Provenance: each value below was estimated by a machine-learned model emulating the named method, and none was calculated or measured. Some random noise has been added.

In ML-estimated HSE06, the neutral-pair binding energy (positive when the pair is more stable than its separate neutral parts) associated with a complex of a substitutional Pt atom and the Be_Si substitutional defect at nearest-neighbour separation in Si (Fd-3m) is 0.61 eV.
Modelling the 1NN complex of an extra Mn atom between lattice sites with one Ba atom in place of a host Ge atom in germanium with ML-estimated HSE06, one finds that the defect-pair binding energy (all species neutral, positive for attraction) is 2.1 eV.
At the ML-estimated HSE06 level, the incremental interstitial binding energy for an extra W atom between lattice sites attached to a dopant-vacancy complex of composition N4V in silicon (remark: all defects neutral) is about 0.0 eV.
Applied to Co on the Si sublattice and interstitial S side by side in Si, ML-estimated HSE06 gives the binding energy (neutral pair relative to its separate neutral parts, positive if bound) as 1.37 eV.
For Ge (Fd-3m) containing the Zr interstitial attached to the BiV cluster (remark: all defects neutral), we find the ML-estimated HSE06 binding energy of the added interstitial to be 2.62 eV.
Note on a complex of one vacancy and two S and one Te on adjoining lattice sites in silicon (remark: all defects neutral): total vacancy-dopant binding energy with ML-estimated HSE06 is 8.4 eV.
Modelling the Cr_i defect held at a dopant-vacancy complex of composition Be2V in germanium (remark: all defects neutral) with ML-estimated HSE06, one finds that the binding energy of the added interstitial is 2.5 eV.
When the complex formed when Ru at an interstitial site joins a monovacancy with one Sb substituted in its first shell in Ge (Fd-3m) (remark: all defects neutral) is treated with ML-estimated HSE06, the stepwise interstitial binding energy is about 3.3 eV.
The interstitial detachment energy (cost of moving the added interstitial far from the cluster, all species neutral) that ML-estimated HSE06 assigns to the complex formed when the Cu interstitial joins a complex of one vacancy and one S on adjoining lattice sites in Ge is about 3.2 eV.
Estimated defect binding energy (pair and separate parts all uncharged, positive means bound) for a defect pair in SiGe, ordered as zinc blende (the real alloy is random) with the Fe-on-Si substitution next to the Pd-on-Si substitution (ML-estimated HSE06): 0.6 eV.
In this work, the binding energy (cost of moving the two defects far apart, all species neutral) for a single Ba atom replacing Ge adjacent to C at an interstitial site in germanium at the ML-estimated HSE06 level is 1.5 eV.
We report the ML-estimated HSE06 neutral-interstitial binding energy for the defect in Si made by adding one Ag atom in an interstitial position to a cluster of three Ge substituted next to a vacancy as 4.43 eV.
The ML-estimated HSE06 prediction for the defect binding energy (pair and separate parts all uncharged, positive means bound) of a single Li interstitial in the first coordination shell of an interstitial Au atom in Si is 0.8 eV.
